This document contains no calculations or measurements, only machine-learned estimates of what each named method would give. Some random noise has been added.

Going by ML-predicted r2SCAN, the interfacial segregation energy for a single Na interstitial in the interfacial region of Ca/Si(110) (remark: an idealized interface) should be -1.9 eV.
Applied to the Si-on-Ge substitution in the interfacial region of YSi/Ge(001) (remark: an idealized interface), ML-predicted r2SCAN gives the interface segregation energy (lowest-energy interface site minus semiconductor bulk site) as 0.0 eV.
For the segregation energy (final minus initial energy as the dopant leaves the semiconductor interior for the best interface site) of B on the Ge sublattice at the interface that Ge(111) forms with ZrRu (relaxed from COD 1539013) (remark: an idealized interface), ML-predicted r2SCAN yields -0.4 eV.
In this work, the interfacial segregation energy for one Ru atom in an interstitial position at the boundary between Ge(110) and a film of TiNiGa (remark: an idealized interface) at the ML-predicted r2SCAN level is about -2.5 eV.
In this work, the solute segregation energy (energy with the dopant at its preferred interface site less that with it in the semiconductor) for one S atom in place of a host Si atom sitting between the Na film and the Si(110) surface (remark: an idealized interface) at the ML-predicted r2SCAN level is -3.2 eV.
When the WSi2 (MoSi2 type)/Si(001) interface with the Zn_i defect (remark: an idealized interface) is treated with ML-predicted r2SCAN, the solute segregation energy (energy with the dopant at its preferred interface site less that with it in the semiconductor) is -2.10 eV.
For the best-site segregation energy of substitutional S on the Si site at an interface site in the amorphous SrO/SiGe(001) stack (remark: an idealized interface; a learned potential made the glass), ML-predicted r2SCAN yields about -0.83 eV.
Checked the ML-predicted r2SCAN segregation energy (dopant energy at the best interface site minus that inside the semiconductor) for TiB on Si(001) with a substitutional Ga atom at the interface (remark: an idealized interface) and got -1.25 eV.
Note that the ML-predicted r2SCAN segregation energy (minimum dopant energy over interface sites minus its energy within the semiconductor) for the ZrCu5 (relaxed from COD 1524372)/Si(111) heterointerface hosting substitutional As (remark: an idealized interface) is -0.8 eV.
In this work, the best-site segregation energy (interface minus semiconductor interior) for Be occupying one Si site placed at the TiGe2-on-Si(111) interface (remark: an idealized interface) at the ML-predicted r2SCAN level is about -1.7 eV.
In this work, the dopant segregation energy (best interface site relative to the semiconductor interior, negative if the interface is preferred) for one Sb atom in place of a host Si atom at the interface between GdSi and SiGe(001) (remark: an idealized interface) at the ML-predicted r2SCAN level is -2.39 eV.
The segregation energy per dopant atom that ML-predicted r2SCAN assigns to Bi at a site normally held by Si at the buried interface of HfN-covered Si(111) (remark: an idealized interface) is -1.9 eV.
Evaluating the segregation energy per atom (most stable interface position minus a position inside the semiconductor) for B on the Ge sublattice where C49-TiSi2 meets Ge(001) (remark: an idealized interface) with ML-predicted r2SCAN gives -0.57 eV.
The entry for an interstitial H atom in the interfacial region of Cu/Si(111) (remark: an idealized interface) records the ML-predicted r2SCAN interface segregation energy (referenced to the dopant inside the semiconductor, negative if the best interface site attracts it) as -0.3 eV.
With exchange and correlation described by ML-predicted r2SCAN, the energy of segregation (dopant at the optimal interface site minus dopant in the semiconductor) for a single Au interstitial at the interface between YGe and Si(111) (remark: an idealized interface) is -3.7 eV.
According to ML-predicted r2SCAN, the dopant segregation energy for interstitial Na at the plane of contact between PtGe2 (CaCl2 type) and Si(110) (remark: an idealized interface) equals -2.0 eV.
